Calculated results with some random noise added

Task: estimate the approximate HSE06 result for Mg_Zr-H_i in monoclinic zirconium dioxide.
Answer: transition level above valence band (-1/-3) 4.37 eV

Task: estimate the approximate HSE06 result for C_S-Va_Mo in molybdenite (molybdenum disulphide) (space group P63/mmc) (remark: C_S–v_Mo can rearrange into a lower defect).
Answer: transition level above valence band (0/-1) 1.41 eV

Q: What does approximate HSE06 give for As on N's site next to a vacancy of N in wurtzite GaN (space group P63mc)?
A: The transition level above valence band (0/-1) is 2.83 eV.

Q: What does approximate HSE06 give for F on O's site next to Hf on Al's site in theta-Al2O3 (space group C2/m)?
A: The transition level above valence band (+2/0) is 4.86 eV.

Q: What does approximate HSE06 give for Li_Al-Va_N in wurtzite aluminum nitride?
A: The transition level above valence band (-1/-2) is 6.18 eV.

Task: estimate the approximate HSE06 result for C_O-Sn_Si in alpha-quartz silicon dioxide (space group P3221) (remark: C_O–Sn_Si(+3) may not be converged; C_O–Sn_Si(+2) may not be converged; the host may rearrange around C_O–Sn_Si(+2)).
Answer: transition level above valence band (+3/+2) -0.2 eV

Q: What does approximate HSE06 give for Ba_Hf-N_O in monoclinic hafnia (remark: Ba_Hf–N_O(+4) may not be converged; the host may rearrange around Ba_Hf–N_O(+3); the host may rearrange around Ba_Hf–N_O(+4))?
A: The transition level above valence band (+4/+3) is -0.4 eV.

Task: estimate the approximate HSE06 result for In_Ga-Va_Ga in zincblende gallium(III) arsenide (remark: In_Ga–v_Ga can rearrange into a lower defect).
Answer: transition level above valence band (-2/-3) 0.59 eV

Task: estimate the approximate HSE06 result for a vacancy of Si next to a vacancy of Si in 4H-SiC (space group P63mc) (remark: v_Si–v_Si(-3) can rearrange into a lower defect; the host may rearrange around v_Si–v_Si(-3); v_Si–v_Si(-4) can rearrange into a lower defect; v_Si–v_Si(-4) may not be converged).
Answer: transition level above valence band (-3/-4) 3.15 eV

Q: What does approximate HSE06 give for Al_Hf-Ta_Hf in ordered Hf0.5Zr0.5O2 (space group Pc) (ordered alloy)?
A: The transition level above valence band (-1/-2) is 5.32 eV.

Task: estimate the approximate HSE06 result for the Be_C defect in diamond (carbon).
Answer: transition level above valence band (+1/0) 0.03 eV

Task: estimate the approximate HSE06 result for Zr_Y-Zr_Y in C-type yttria.
Answer: transition level above valence band (+2/0) 4.82 eV

Task: estimate the approximate HSE06 result for Sr_La-Y_La in A-lanthana (remark: the host may rearrange around Sr_La–Y_La(+1)).
Answer: transition level above valence band (+1/0) 0.35 eV

Q: What does approximate HSE06 give for a vacancy of La next to a vacancy of O in rhombohedral LaAlO3 (space group R-3c)?
A: The transition level above valence band (0/-1) is -0.16 eV.

Task: estimate the approximate HSE06 result for Al_Si-P_Si in zirconium orthosilicate (space group I41/amd).
Answer: transition level above valence band (0/-2) 5.74 eV

Q: What does approximate HSE06 give for S on O's site next to Sn on Ga's site in β-Ga2O3 (space group C2/m)?
A: The transition level above valence band (+3/+1) is 1.23 eV.

Q: What does approximate HSE06 give for Va_Si-Li_i in c-silicon (remark: the atom fills the vacancy)?
A: The transition level above valence band (+1/0) is 0.91 eV.

Q: What does approximate HSE06 give for Al on Ga's site next to N on O's site in InGaZnO4 (space group P2/m) (an ordered alloy) (remark: Al_Ga–N_O(+5) may not be converged; Al_Ga–N_O(+4) has rearranged away from the named sites; Al_Ga–N_O(+4) may not be converged)?
A: The transition level above valence band (+5/+4) is 0.21 eV.

Task: estimate the approximate HSE06 result for the Va_Si defect in beta-silicon nitride (space group P63/m) (remark: v_Si(-4) may not be converged; v_Si can rearrange into a lower defect).
Answer: transition level above valence band (-3/-4) 3.1 eV

Q: What does approximate HSE06 give for a vacancy of Ca next to a vacancy of Ca in CaF2 (space group Fm-3m) (remark: the host may rearrange around v_Ca–v_Ca(-2); v_Ca–v_Ca(-3) may not be converged)?
A: The transition level above valence band (-2/-3) is 3.38 eV.

Task: estimate the approximate HSE06 result for Si on B's site next to a vacancy of B in h-BN (space group P63/mmc).
Answer: transition level above valence band (0/-1) 2.93 eV

Task: estimate the approximate HSE06 result for Mg_In-Ti_In in bixbyite indium(III) oxide.
Answer: transition level above valence band (+1/0) 0.27 eV

Q: What does approximate HSE06 give for Si_In-Va_P in zincblende indium(III) phosphide (space group F-43m)?
A: The transition level above valence band (+3/+2) is 0.12 eV.

Q: What does approximate HSE06 give for Va_Si-H_i in sinoite (disilicon dinitride oxide) (remark: v_Si–H_i(-3) may not be converged)?
A: The transition level above valence band (-2/-3) is 3.36 eV.